Compound; Space group; System; Functional; Remark; Result
Cs3Sr6Re3P8N4; P21/m; (10-1) surface, from the bulk band edges; ML-r2SCAN meta-GGA; -; ionization potential 2.89 eV
In1 Sb1 Te3; R3m; Te on the Sb site (Te_Sb); ML-r2SCAN+rVV10 with HSE06 band edges; further charges may be stable; transition level above valence band (0/-1) 0.30 eV